Surrogate-model predictions

When a complex of a hafnium vacancy and a Cu_i interstitial in m-HfO2 is calculated with ML-estimated HSE06 (remark: shallow levels aren't counted), the E(-1/-2) − E_VBM is 1.9 eV.